{"formula": "interface between scandium and aluminum nitride (0001)", "xc": "ML-r2SCAN with HSE06 band edges", "remark": "this method failed a lab check", "electron barrier height [eV]": 2.93}
{"formula": "interface between RhSn2 and H-terminated diamond(110)", "xc": "ML-r2SCAN with HSE06 band edges", "remark": "this method failed a lab check", "electron barrier height [eV]": 4.91}
{"formula": "Nb3In on c-BN(110)", "xc": "ML-r2SCAN with HSE06 band edges", "remark": "this method failed a lab check", "electron barrier height [eV]": 3.00}
{"formula": "interface between hafnium nitride and germanium(110)", "xc": "ML-r2SCAN with HSE06 band edges", "remark": "this method failed a lab check", "electron barrier height [eV]": 0.67}
{"formula": "interface between RhBi and 3C-SiC(001)", "xc": "ML-r2SCAN with HSE06 band edges", "remark": "this method failed a lab check", "electron barrier height [eV]": 0.77}
{"formula": "interface between Y3Ge5 and gallium nitride (10-10)", "xc": "ML-r2SCAN with HSE06 band edges", "remark": "this method failed a lab check", "electron barrier height [eV]": 0.90}
{"formula": "interface between iridium monosilicide and zinc oxide (000-1)", "xc": "ML-r2SCAN with HSE06 band edges", "remark": "this method failed a lab check", "electron barrier height [eV]": 0.21}
{"formula": "interface between TaPt2 and In2AsP(001)", "xc": "ML-r2SCAN with HSE06 band edges", "remark": "this method failed a lab check", "electron barrier height [eV]": 0.03}
{"formula": "interface between LaGa2 and Ga2AsP(001)", "xc": "ML-r2SCAN with HSE06 band edges", "remark": "this method failed a lab check", "electron barrier height [eV]": 0.85}
{"formula": "HfN on BeTe(001)", "xc": "ML-r2SCAN with HSE06 band edges", "remark": "this method failed a lab check", "electron barrier height [eV]": 1.88}
{"formula": "interface between ScPd3 and aluminum phosphide (110)", "xc": "ML-r2SCAN with HSE06 band edges", "remark": "this method failed a lab check", "electron barrier height [eV]": 0.69}
{"formula": "interface between V2B3 and gallium arsenide (001)", "xc": "ML-r2SCAN with HSE06 band edges", "remark": "this method failed a lab check", "electron barrier height [eV]": 0.62}